A fitted model's guesses for known or invented materials:

Compound & Symmetry & System & Method & Remark & Result \\
\hline
Cu6 Sc1 Se8 V1 & P$\bar{4}$2m & - & ML-r²SCAN & without LO-TO splitting & highest zone-center phonon 349 cm-1 \\
Cr3 Mn1 & Pnma & - & ML-r²SCAN & - & formation energy 0.14 eV/atom \\
Fe2Pd3Cd2 & I4/mmm & neutral Cd vacancy, Cd-rich & ML-r²SCAN & - & formation energy 1.36 eV \\
a-Te$_{0.5}$Si$_{0.35}$S$_{0.15}$ & - & - & ML-r²SCAN+rVV10 & a learned potential made the glass & formation energy -0.11 eV/atom \\